cubic zinc rhodium oxide (space group Fd-3m), aluminum at the rhodium position by ML-r²SCAN with HSE06 band edges (remark: further charges may be stable) => (+/0) charge transition level above the VBM 0.3 eV